Crystal, Space group, Case, Method, Remark, Result
Sr2Cu2O5, Pbam, (100) surface, ML-r2SCAN, -, work function φ 5.63 eV
magnesium silicon arsenide (MgSiAs₂), C222, (110) face, ML-r2SCAN, -, surface energy per unit area 0.71 J m-2
R-3c LaAlO₃ (01-12) covered by R-3c Zr₃O (0001), -, -, ML-r²SCAN+rVV10 with HSE06 band edges, this method failed a lab check, Schottky barrier to the conduction band 1.89 eV
amorphous Ti18Cu8Se74, -, -, ML-r2SCAN, a learned potential made the glass, static dielectric constant 14.9
Ni₆InGd₄O₁₃, P-1, -, ML-r²SCAN+U, -, effective mass of a hole (m*_h) 4.4 m_e
Au7As10I, P-62m, -, ML-r2SCAN, -, bulk modulus B_0 72 GPa
Os (0001)/TaSi₂ (10−11) interface, -, -, ML-r²SCAN+rVV10, this method failed a lab check, W_sep 4.49 J m-2
β-Al₀.₅In₀.₂₅Ga₁.₂₅O₃/β-Al₀.₇₅Ga₁.₂₅O₃ (substrate: β-In₀.₂₅Ga₁.₇₅O₃(010)), -, -, an ML model of a dielectric-dependent hybrid+SOC, this method failed a lab check, ΔE_c (β-Al₀.₇₅Ga₁.₂₅O₃ relative to β-Al₀.₅In₀.₂₅Ga₁.₂₅O₃) 0.48 eV
Li₃ThLa₄, I4/mmm, -, ML-r²SCAN+rVV10, -, Drude plasma frequency 2.74 eV
Sc₃H₂, P6₃/mmc, -, ML-r²SCAN+rVV10, -, estimated band gap 0.00 eV
HfB₄H₁₆, P-43m, -, ML-HSE06, -, estimated band gap 6.75 eV
In₀.₀₆₂₅Al₀.₉₃₇₅P/GaP₀.₆₈₇₅Sb₀.₃₁₂₅ (substrate: GaAs(001)), -, -, ML-HSE06+SOC, this method failed a lab check, ΔE_c (GaP₀.₆₈₇₅Sb₀.₃₁₂₅ relative to In₀.₀₆₂₅Al₀.₉₃₇₅P) 0.60 eV
interface between W and H-terminated diamond (110), -, -, ML-r²SCAN with HSE06 band edges, this method failed a lab check, Schottky barrier to the conduction band 4.87 eV
P42/mnm ZnF2(100) on Fm-3m SrO(100), -, -, ML-r²SCAN+rVV10 with HSE06 band edges, -, ΔE_v (ZnF₂ relative to SrO) -4.46 eV
SnGe4O9, C2, -, ML-r2SCAN, -, ε_inf 3.76
ScAlSb2, I-42d, -, ML-r2SCAN, -, direction-averaged phonon thermal conductivity of the isotopically pure crystal at 300 K from the Boltzmann transport equation with r2SCAN 5.2 W/mK